# Properties predicted by machine learning for materials that may not exist

According to ML-r2SCAN+rVV10, FrCl [Ibam] has a formation energy of -2.2 eV/atom. At the ML-HSE06 level, Ruddlesden–Popper Ti3Sr4O10 shows an estimated band gap of 3.4 eV. According to ML-r2SCAN, Be2GeSnN4(001) [P-4m2, #115] has an ionization energy of 5.0 eV. According to ML-r2SCAN+rVV10, NpI3 [Cmcm, #63] has a mean electron effective mass of 7 m_e. At the ML-r2SCAN level, SnCu2 [C2/c, #15] shows a plasma frequency of 6.6 eV. At the ML-r2SCAN level, ZrTh6CeO16 [R-3m, #166] shows an estimated band gap of 2.0 eV. At the ML-r2SCAN level, ZrGa3O6(103) [Pnnm, #58] shows an ionization energy of 6.0 eV. At the ML-r2SCAN+rVV10 level, NiAl(110) on CaTiO3(100) (remark: this method failed a lab check) shows a work of separation of 1.1 J/m². According to ML-HSE06, a Sb vacancy defect in Co6Ga2InV6Sb3 [C2/c, #15] (remark: further charges may be stable) has a transition level above valence band (+1/0) of 0.6 eV. At the ML-DD-RSH-CAM level, Mg on In's site in AgInO2 [R-3m] (remark: further charges may be stable) shows a transition level above valence band (0/-1) of 0.6 eV. According to ML-HSE06+SOC, the Si1−xGex (x = 0.03125)/In0.3125Al0.5625Ga0.125P heterojunction, pseudomorphic on Si(001) (remark: this method failed a lab check) has a hole barrier from the first layer into the second of 0.3 eV. At the ML-r2SCAN level, Ti4Co3Sb2Ir15Os [Pmmn, #59] shows an estimated band gap of 0.0 eV. According to ML-r2SCAN, InAu2Sc3 [P4/mmm, #123] has a shear modulus of 38 GPa. At the ML-r2SCAN+rVV10 with HSE06 band edges level, Fe(110) on C(110) (diamond structure) shows an electron barrier of 4.0 eV. According to ML-r2SCAN+rVV10 with HSE06 band edges, orthorhombic SrZrO3(010) covered by Zr(10-10) (remark: this method failed a lab check) has an electron barrier of 1.0 eV. At the ML-r2SCAN with HSE06 band edges level, a Gd-on-Ca substitution in HfCa3Ge2N6 [C2/c, #15] (at the allowed chemical potentials that minimize its formation energy) (remark: further charges may be stable) shows a formation energy with Fermi level in mid gap of 0.0 eV. At the ML-r2SCAN+rVV10 level, an Au(110) contact to ML arsenene shows a unrelaxed work of separation of 1.0 J/m². At the ML-r2SCAN level, AlCoS2(101) [I-42d, #122] shows a surface energy of 0.8 J/m2. According to ML-r2SCAN, a neutral O vacancy defect in TaLiTeO6 [R3, #146] (O-rich limit) has a formation energy of 2.5 eV. According to ML-HSE06, PbPdIrLa6O18 [Pna2_1, #33] has an electronic permittivity of 5.3. At the ML-r2SCAN level, cobalt dissolved at low concentration in fcc In shows a heat of solution from its element of 1.4 eV. At the ML-r2SCAN level, HfAl2O5(010) [Cmcm, #63] shows an ionization energy of 7.7 eV. According to ML-r2SCAN, Fe dissolved in Ru at 500 K has a free energy of segregation to grain boundaries of -0.3 eV. At the ML-r2SCAN+rVV10 with HSE06 band edges level, Hf(0001) on CaWO4(001) shows an electron barrier of 1.0 eV. At the ML-r2SCAN level, Cr7Ti9Sr7O38 [P-1, #2] shows a shear modulus of 84 GPa. At the ML-r2SCAN level, a TiB2 contact to Si(110) shows an interface energy of 1.9 J/m². At the ML-r2SCAN+U level, Ta5LuCs2O15 [P4/mbm, #127] shows a mean electron effective mass of 1.0 m_e. According to ML-r2SCAN, Zn12GaSi3Sn2 [P4/nmm, #129] has a plasma frequency of 6.1 eV. At the ML-r2SCAN level, amorphous SiO2/HfO2 with a mixed-oxide dipole layer (75% Li, 25% Zr) (remark: a learned potential made the glass; this method failed a lab check; the HfO2 is largely crystalline) shows a threshold shift of -0.74 V. At the ML-r2SCAN with hybrid band edges level, a-AlO0.6N0.6 deposited on 4H-SiC (remark: a learned potential made the glass; this method failed a lab check) shows an electron barrier of 0.4 eV. According to ML-r2SCAN+rVV10 with HSE06 band edges, a RhTe2 contact to ML SnS (remark: this method failed a lab check) has an electron barrier of 1.5 eV. At the ML-r2SCAN level, SnSrSiO5(11-2) [C2/c, #15] (from the bulk band edges) shows an ionization energy of 7.3 eV.